Machine-learning estimates, not calculations

Pnma Sr2Si(100) on Cmcm MgTi2O5(110)
functional: ML-r²SCAN+rVV10
ideal work of separation: 1.19 J m-2

hexagonal VP (10-10)/B2 HoRh (110)
functional: ML-r²SCAN+rVV10
ideal work of separation: 2.9 J m-2

monoclinic Pd5B2 (100)/cubic YB12 (110)
functional: ML-r²SCAN+rVV10
ideal work of separation: 3.05 J m-2

Pmc21 InGaN2(010) [wurtzite (10-10)] on Pnma Sr2Sn(001)
functional: ML-r²SCAN+rVV10
ideal work of separation: 1.8 J m-2

tetragonal Nb3B2 (111)/β-Ta2N (11-2-1)
functional: ML-r²SCAN+rVV10
ideal work of separation: 5.14 J m-2

P4/nmm CaHCl(001) on Pnma BiCuS2(001)
functional: ML-r²SCAN+rVV10
ideal work of separation: 0.29 J m-2

tetragonal CoSn2 (100)/tetragonal SrWO4 (101)
functional: ML-r²SCAN+rVV10
remark: this method failed a lab check: work of separation
ideal work of separation: 0.46 J m-2

fcc Al (111)/cubic LaSb (100)
functional: ML-r²SCAN+rVV10
ideal work of separation: 1.04 J m-2

hexagonal Hf5Al3N (10-10)/hexagonal LaZn5 (10-10)
functional: ML-r²SCAN+rVV10
ideal work of separation: 2.8 J m-2

P-62m SrAs(10-10) on P4/nmm PbClF(001)
functional: ML-r²SCAN+rVV10
ideal work of separation: 0.84 J m-2

tetragonal BaMoO4 (001)/monoclinic HfSe3 (001)
functional: ML-r²SCAN+rVV10
ideal work of separation: 0.27 J m-2

α-B6O (0001)/cuprite Cu2O (111)
functional: ML-r²SCAN+rVV10
ideal work of separation: 2.88 J m-2

tetragonal WSi2 (001)/cubic NiAl (110)
functional: ML-r²SCAN+rVV10
ideal work of separation: 3.04 J m-2

CrB-type TaB (001)/orthorhombic PdF4 (010)
functional: ML-r²SCAN+rVV10
remark: this method failed a lab check: work of separation
ideal work of separation: 6.2 J m-2

F-43m GaP(110) on Pnma La2TiO5(100)
functional: ML-r²SCAN+rVV10
ideal work of separation: 1.7 J m-2

Pm-3m ScPt3(111) on I4/mmm TiAl3(112)
functional: ML-r²SCAN+rVV10
ideal work of separation: 4.39 J m-2

Pbca HfO2(010) on Fm-3m PbSe(111)
functional: ML-r²SCAN+rVV10
ideal work of separation: 0.54 J m-2

hcp Er (10-10)/cubic LaRh2 (100)
functional: ML-r²SCAN+rVV10
ideal work of separation: 3.47 J m-2

tetragonal Cu2ZnGeSe4 (001)/rocksaline MgMoN2 (10-12)
functional: ML-r²SCAN+rVV10
ideal work of separation: 0.61 J m-2

rhombohedral Sb (0001)/hexagonal Dy (0001)
functional: ML-r²SCAN+rVV10
ideal work of separation: 1.48 J m-2

tetragonal Sn (101)/monoclinic NbAs2 (001)
functional: ML-r²SCAN+rVV10
ideal work of separation: 2.05 J m-2

cubic LiCl (100)/monoclinic Te2O5 (001)
functional: ML-r²SCAN+rVV10
ideal work of separation: 0.39 J m-2

fcc Rh (100)/tetragonal W2B (001)
functional: ML-r²SCAN+rVV10
ideal work of separation: 6.77 J m-2

tetragonal Zr3Si (100)/cubic FeS2 (100)
functional: ML-r²SCAN+rVV10
remark: this method failed a lab check: work of separation
ideal work of separation: 3.31 J m-2

orthorhombic CaTi2O4 (010)/hexagonal LaZn5 (11-21)
functional: ML-r²SCAN+rVV10
ideal work of separation: 1.73 J m-2

cubic Ir (110)/hexagonal Ru (10-10)
functional: ML-r²SCAN+rVV10
ideal work of separation: 5.45 J m-2

tetragonal MoO2 (100)/rhombohedral RbNdS2 (0001)
functional: ML-r²SCAN+rVV10
remark: this method failed a lab check: work of separation
ideal work of separation: 0.38 J m-2

fcc Co (100)/B2 HoRh (110)
functional: ML-r²SCAN+rVV10
ideal work of separation: 3.44 J m-2

fcc Al (110)/hcp Os (10-10)
functional: ML-r²SCAN+rVV10
ideal work of separation: 4.08 J m-2

cubic TiW (100) [bcc (100)]/orthorhombic RuB2 (001)
functional: ML-r²SCAN+rVV10
ideal work of separation: 4.47 J m-2

tetragonal WSi2 (110)/rhombohedral RbYS2 (10-11)
functional: ML-r²SCAN+rVV10
remark: this method failed a lab check: work of separation
ideal work of separation: 0.79 J m-2

P4/nmm LaCuOSe(101) on Pnma TlAgTe(100)
functional: ML-r²SCAN+rVV10
ideal work of separation: 0.75 J m-2